Approximate values: calculated results with some random noise added.

Question: For the Si$_{0.75}$Ge$_{0.25}$/Si(110) heterojunction with Te on an interfacial Ge or Si site (1.19×10¹⁴ per cm²) (remark: the alloy is an ordered stand-in), what is the energy change on moving the impurity from the main interface site to the Ge site in the bulk of Si$_{0.75}$Ge$_{0.25}$ in approximate DFT-r2SCAN? Answer: 0.0 eV.
Density functional theory with approximate DFT-r2SCAN puts the ΔE (substituting for Si in Si atomic layer 2, relative to the main interface site) for substitutional In on Ge or Si sites at the Ge/Si(110) interface (1.59×10¹⁴ per cm²) at 0.29 eV.
Applied to the Mn-for-Ga or Mn-for-In substitution at the heterointerface of In$_{0.5}$Ga$_{0.5}$As on (001)-oriented InP (1.43×10¹⁴ per cm²), approximate DFT-r2SCAN gives the relative energy E$_{rel}$ at the indium site in the 1st atomic plane of InP (main interface site taken as zero) as about 0.00 eV.
For the Si$_{0.5}$Ge$_{0.5}$/Si(110) heterojunction with B on an interfacial Ge or Si site (1.19×10¹⁴ per cm²) (remark: the alloy is an ordered stand-in), the energy change on moving the impurity from the main interface site to the Si site in the bulk of Si$_{0.5}$Ge$_{0.5}$ expected from approximate DFT-r2SCAN is -0.05 eV.
If you need the energy change on moving the impurity from the main interface site to the Ga site in the bulk of In$_{0.5}$Ga$_{0.5}$As for Sc in place of Al, Ga or In at the interface of In0.5Al0.5As on In0.5Ga0.5As(001) (1.44×10¹⁴ per cm²), approximate DFT-HSE06 gives about 0.0 eV.
Property: energy on the substitutional site in the first atomic layer of Si relative to the main interface site; system: As substituting for Ge or Si at the Si/Si$_{0.75}$Ge$_{0.25}$(001) interface (1.66×10¹⁴ per cm²) (remark: the alloy is an ordered stand-in); approximate DFT-r2SCAN value: about 0.08 eV.
We consider substitutional Mn on the Al, Ga or In site at the In$_{0.5}$Al$_{0.5}$As/In$_{0.5}$Ga$_{0.5}$As(001) heterointerface (1.44×10¹⁴ per cm²), for which the approximate DFT-HSE06 energy change on moving the impurity from the main interface site to the Al site in the bulk of In$_{0.5}$Al$_{0.5}$As is 0.06 eV.
The energy on the substitutional site in the first atomic layer of Si relative to the main interface site obtained with approximate DFT-r2SCAN for Al in place of Ge or Si at the interface of Si0.75Ge0.25 on Si(001) (1.69×10¹⁴ per cm²) (remark: the alloy is an ordered stand-in) is 0.13 eV.
What does approximate DFT-HSE06 give for the ΔE (substituting for Si in Si atomic layer 2, relative to the main interface site) of substitutional Te on Ge or Si sites at the Ge/Si(111) interface (1.95×10¹⁴ per cm²)? 0.00 eV.
The approximate DFT-HSE06 functional places the energy at the Ga site in the second atomic layer of In$_{0.5}$Ga$_{0.5}$P relative to the main interface site for substitutional Be on the Al, Ga or In site at the In$_{0.5}$Al$_{0.5}$P/In$_{0.5}$Ga$_{0.5}$P(001) heterointerface (1.55×10¹⁴ per cm²) at 0.0 eV.
If you need the interfacial interstitial energy relative to the main interface site for Li_i at the Si$_{0.5}$Ge$_{0.5}$/Si(111) heterointerface (1.95×10¹⁴ per cm²) (remark: the alloy is an ordered stand-in), approximate DFT-HSE06 gives about 0.01 eV.
Density functional theory with approximate DFT-r2SCAN puts the interfacial interstitial energy relative to the main interface site for O_i at the Si$_{0.5}$Ge$_{0.5}$/Si(110) heterointerface (1.19×10¹⁴ per cm²) (remark: the alloy is an ordered stand-in) at -0.1 eV.
The predicted energy on the substitutional site in the first atomic layer of Ge relative to the main interface site for lead replacing germanium or silicon at the interface between the Ge layer and the Si$_{0.25}$Ge$_{0.75}$(001) substrate (1.59×10¹⁴ per cm²) (remark: the alloy is an ordered stand-in), using approximate DFT-r2SCAN, is about 0.0 eV.
